Surrogate-model predictions

When I4/mmm NbGa3(112) on P6/mmm ZrB2(0001) is calculated with ML-estimated r2SCAN+rVV10, the separation work is 3.9 J/m2.